Estimates, from a fitted model

# ML-estimated volume per atom [Å³]; ML-estimated thermal conductivity κ [W m⁻¹ K⁻¹]; ML-estimated bulk modulus [GPa]; ML-estimated melting point T_m [K]
C₈H₈Zn₃K₂O₁₆, 11.2 1.6 28.7 629
YMnP, 17.8 3.8 98 1909
TiV₂H₂O₆, 9.6 3.4 131 1505
rhombohedral EuPtF₆ (R3̄), 14.6 1.9 23.6 851
SrFe2As2O8, 13.1 2.1 70 1371
Cs₃SnSI₉, 44 0.32 10.8 679
SrLi₁₂SiSO₁₂, 10.0 1.9 73 1317
Ti₃SnB, 15.5 11 139 1847
Dy2Al6Sn4Au, 23 23 76 1154
triclinic ZrSi₂H₁₄SO₅F₄ (P1̄), 10.7 1.2 14.6 412
CsTe₃Se₃Fe₂, 29 1.2 21.1 963
La2Co4.8Ni0.2B4, 12.9 8 153 1664
K2Na2Eu4Nb2Te13, 34 0.65 25.1 1097
Cs₃Sr₃AlAs₄, 35 0.68 24.2 1306
CsMo₂P₃O₁₂, 14.3 4.2 62 1271
Sr₂GeTe₂S₂, 29 0.9 35.2 1302
CeSi₂Zn₂, 18.5 11 87 1422
BaCeSi₂Se₆, 27 0.76 38.3 1423
GdAl₃Zn₂O₈, 11.1 4.1 166 1914
CeIn₂Al₂, 23 21 67 1293
YBaW₂O₈, 13.8 2.5 100 1734
Na₂Sn₂O₃, 17.7 2.2 30.4 999
EuH3, 11.5 4.9 39.5 961
ordered Ca₀.₂₅Sr₁.₇₅O₃, 15.4 1.5 86 1701